ML-HSE06 + spin-orbit coupling gives In0.8125Ga0.1875As0.75P0.25/Zn0.5Mg0.5Se on GaSb(001) (remark: this method failed a lab check) a ΔE_v (In₀.₈₁₂₅Ga₀.₁₈₇₅As₀.₇₅P₀.₂₅ relative to Zn₀.₅Mg₀.₅Se) of 1.06 eV.
ML-HSE06 + spin-orbit coupling predicts that Al0.25Ga0.75As/Si on GaAs(001) (remark: this method failed a lab check) has a ΔE_v (Al₀.₂₅Ga₀.₇₅As relative to Si) of -0.03 eV.
ML-HSE06 + spin-orbit coupling gives the ZnCdS (Zn fraction 0.5)/Ge interface (substrate: InP(110)) (remark: this method failed a lab check) a ΔE_v (Zn₀.₅Cd₀.₅S relative to Ge) of -1.91 eV.
ML-HSE06 + spin-orbit coupling gives AlN/In0.3125Al0.25Ga0.4375N on GaN(10−10) (remark: this method failed a lab check) a ΔE_v (AlN relative to In₀.₃₁₂₅Al₀.₂₅Ga₀.₄₃₇₅N) of -0.69 eV.
ML-HSE06 + spin-orbit coupling gives the InAsP (P fraction 0.25)/Al₀.₆₂₅Ga₀.₃₇₅As₀.₃₁₂₅Sb₀.₆₈₇₅ interface (substrate: GaAs₀.₂₅Sb₀.₇₅(110)) (remark: this method failed a lab check) a ΔE_v (InAs₀.₇₅P₀.₂₅ relative to Al₀.₆₂₅Ga₀.₃₇₅As₀.₃₁₂₅Sb₀.₆₈₇₅) of -0.29 eV.
ML-HSE06 + spin-orbit coupling predicts that the InGaP (In fraction 0.25)/SiGe (Ge fraction 0.25) interface (substrate: Cd₀.₉₃₇₅Mg₀.₀₆₂₅S(110)) (remark: this method failed a lab check) has a ΔE_v (In₀.₂₅Ga₀.₇₅P relative to Si₀.₇₅Ge₀.₂₅) of -0.42 eV.
ML-HSE06 + spin-orbit coupling gives GaAs0.5Sb0.5/In0.6875Al0.125Ga0.1875As0.75Sb0.25 on InP(001) (remark: this method failed a lab check) a ΔE_v (GaAs₀.₅Sb₀.₅ relative to In₀.₆₈₇₅Al₀.₁₂₅Ga₀.₁₈₇₅As₀.₇₅Sb₀.₂₅) of 0.05 eV.
ML-HSE06 + spin-orbit coupling gives CdSe/AlAs0.3125Sb0.6875 on GaAs0.0625Sb0.9375(001) (remark: this method failed a lab check) a ΔE_v (CdSe relative to AlAs₀.₃₁₂₅Sb₀.₆₈₇₅) of -1.04 eV.
ML-HSE06 + spin-orbit coupling gives the SiGe (Ge fraction 0.90625)/Zn₀.₉₃₇₅Mg₀.₀₆₂₅S₀.₃₁₂₅Se₀.₆₈₇₅ interface (substrate: Ge(110)) (remark: this method failed a lab check) a ΔE_v (Si₀.₀₉₃₇₅Ge₀.₉₀₆₂₅ relative to Zn₀.₉₃₇₅Mg₀.₀₆₂₅S₀.₃₁₂₅Se₀.₆₈₇₅) of 1.72 eV.
ML-HSE06 + spin-orbit coupling predicts that the InAs/AlPSb (Sb fraction 0.625) interface (substrate: InAs(110)) (remark: this method failed a lab check) has a ΔE_v (InAs relative to AlP₀.₃₇₅Sb₀.₆₂₅) of -0.08 eV.
ML-HSE06 + spin-orbit coupling predicts that the In₀.₅Ga₀.₅As₀.₆₈₇₅Sb₀.₃₁₂₅/In₀.₆₈₇₅Ga₀.₃₁₂₅As₀.₁₈₇₅P₀.₈₁₂₅ interface (substrate: InP(001)) (remark: this method failed a lab check) has a ΔE_v (In₀.₅Ga₀.₅As₀.₆₈₇₅Sb₀.₃₁₂₅ relative to In₀.₆₈₇₅Ga₀.₃₁₂₅As₀.₁₈₇₅P₀.₈₁₂₅) of 0.66 eV.
ML-HSE06 + spin-orbit coupling predicts that the In₀.₅₆₂₅Al₀.₄₃₇₅As₀.₅₆₂₅P₀.₄₃₇₅/InAlAs (In fraction 0.5) interface (substrate: InP(001)) (remark: this method failed a lab check) has a ΔE_v (In₀.₅₆₂₅Al₀.₄₃₇₅As₀.₅₆₂₅P₀.₄₃₇₅ relative to In₀.₅Al₀.₅As) of -0.10 eV.
ML-HSE06 + spin-orbit coupling predicts that the AlGaN (Al fraction 0.1875)/InGaN (In fraction 0.25) interface (substrate: Al₀.₆₂₅Ga₀.₃₇₅N(0001)) (remark: this method failed a lab check) has a ΔE_v (Al₀.₁₈₇₅Ga₀.₈₁₂₅N relative to In₀.₂₅Ga₀.₇₅N) of -0.48 eV.
ML-HSE06 + spin-orbit coupling predicts that the ZnO/InAlN (In fraction 0.125) interface (substrate: In₀.₁₂₅Ga₀.₈₇₅N(0001)) (remark: this method failed a lab check) has a ΔE_v (ZnO relative to In₀.₁₂₅Al₀.₈₇₅N) of 0.43 eV.
ML-HSE06 + spin-orbit coupling predicts that In0.4375Ga0.5625As0.6875P0.3125/GaAs0.125P0.875 on GaAs(001) (remark: this method failed a lab check) has a ΔE_v (In₀.₄₃₇₅Ga₀.₅₆₂₅As₀.₆₈₇₅P₀.₃₁₂₅ relative to GaAs₀.₁₂₅P₀.₈₇₅) of 0.23 eV.
ML-HSE06 + spin-orbit coupling gives the AlGaAs (Al fraction 0.5625)/AlGaAs (Al fraction 0.4375) interface (substrate: GaAs(001)) (remark: this method failed a lab check) a ΔE_v (Al₀.₅₆₂₅Ga₀.₄₃₇₅As relative to Al₀.₄₃₇₅Ga₀.₅₆₂₅As) of -0.07 eV.
ML-HSE06 + spin-orbit coupling predicts that the GaP/HgMgS (Hg fraction 0.25) interface (substrate: GaP(110)) (remark: this method failed a lab check) has a ΔE_v (GaP relative to Hg₀.₂₅Mg₀.₇₅S) of 1.13 eV.
ML-HSE06 + spin-orbit coupling gives the In₀.₇₅Ga₀.₂₅As₀.₅P₀.₅/In₀.₂₅Al₀.₇₅As₀.₆₈₇₅Sb₀.₃₁₂₅ interface (substrate: InP(110)) (remark: this method failed a lab check) a ΔE_v (In₀.₇₅Ga₀.₂₅As₀.₅P₀.₅ relative to In₀.₂₅Al₀.₇₅As₀.₆₈₇₅Sb₀.₃₁₂₅) of -0.21 eV.
ML-HSE06 + spin-orbit coupling predicts that the InAsP (P fraction 0.6875)/In₀.₆₈₇₅Al₀.₁₈₇₅Ga₀.₁₂₅As₀.₈₁₂₅Sb₀.₁₈₇₅ interface (substrate: InAs₀.₆₈₇₅Sb₀.₃₁₂₅(110)) (remark: this method failed a lab check) has a ΔE_v (InAs₀.₃₁₂₅P₀.₆₈₇₅ relative to In₀.₆₈₇₅Al₀.₁₈₇₅Ga₀.₁₂₅As₀.₈₁₂₅Sb₀.₁₈₇₅) of -0.26 eV.
ML-HSE06 + spin-orbit coupling predicts that the In₀.₆₈₇₅Ga₀.₃₁₂₅As₀.₇₅P₀.₂₅/In₀.₄₃₇₅Al₀.₁₂₅Ga₀.₄₃₇₅As₀.₉₃₇₅P₀.₀₆₂₅ interface (substrate: InP(001)) (remark: this method failed a lab check) has a ΔE_v (In₀.₆₈₇₅Ga₀.₃₁₂₅As₀.₇₅P₀.₂₅ relative to In₀.₄₃₇₅Al₀.₁₂₅Ga₀.₄₃₇₅As₀.₉₃₇₅P₀.₀₆₂₅) of -0.01 eV.
ML-HSE06 + spin-orbit coupling predicts that Ge/In0.5Al0.5P on GaAs(001) (remark: this method failed a lab check) has a ΔE_v (Ge relative to In₀.₅Al₀.₅P) of 1.32 eV.
ML-HSE06 + spin-orbit coupling predicts that the AlN/MgZnO (Mg fraction 0.1875) interface (substrate: ZnO(0001)) (remark: this method failed a lab check) has a ΔE_v (AlN relative to Mg₀.₁₈₇₅Zn₀.₈₁₂₅O) of -0.28 eV.
ML-HSE06 + spin-orbit coupling gives the In₀.₁₈₇₅Al₀.₈₁₂₅As₀.₁₈₇₅Sb₀.₈₁₂₅/InAsP (P fraction 0.125) interface (substrate: InAs(001)) (remark: this method failed a lab check) a ΔE_v (In₀.₁₈₇₅Al₀.₈₁₂₅As₀.₁₈₇₅Sb₀.₈₁₂₅ relative to InAs₀.₈₇₅P₀.₁₂₅) of 0.27 eV.
ML-HSE06 + spin-orbit coupling gives the Al₀.₈₁₂₅Ga₀.₁₈₇₅As₀.₅P₀.₅/In₀.₃₁₂₅Al₀.₄₃₇₅Ga₀.₂₅As₀.₇₅P₀.₂₅ interface (substrate: GaAs(001)) (remark: this method failed a lab check) a ΔE_v (Al₀.₈₁₂₅Ga₀.₁₈₇₅As₀.₅P₀.₅ relative to In₀.₃₁₂₅Al₀.₄₃₇₅Ga₀.₂₅As₀.₇₅P₀.₂₅) of -0.37 eV.